Surrogate-model predictions

hexagonal Hf(10$\bar{1}$1) grown on orthorhombic InSbS$_3$(001); ML-r2SCAN+rVV10 (remark: this method failed a lab check: work of separation); work of interfacial separation: 3.4 J/m2
hexagonal YCu$_5$(0001) grown on cubic V(100); ML-r2SCAN+rVV10; work of interfacial separation: 3.5 J/m2
Pm-3m HfIr3(110) on Cmcm Fe3Al2Si4(021); ML-r2SCAN+rVV10; work of interfacial separation: 5 J/m2
P4/mmm PdHg(110) on Fm-3m Cu(100); ML-r2SCAN+rVV10; work of interfacial separation: 2.52 J/m2
orthorhombic V$_6$Si$_5$(011) grown on tetragonal PdHg(110); ML-r2SCAN+rVV10; work of interfacial separation: 2.49 J/m2
hexagonal Ti$_5$Si$_3$(10$\bar{1}$0) grown on orthorhombic Cu$_2$GeTe$_3$(010); ML-r2SCAN+rVV10; work of interfacial separation: 2.21 J/m2
tetragonal WO$_3$(001) grown on cubic Gd$_2$Ti$_2$O$_7$(100); ML-r2SCAN+rVV10; work of interfacial separation: 1.06 J/m2
cubic YZn(111) grown on orthorhombic MgB$_4$(100); ML-r2SCAN+rVV10 (remark: this method failed a lab check: work of separation); work of interfacial separation: 2.67 J/m2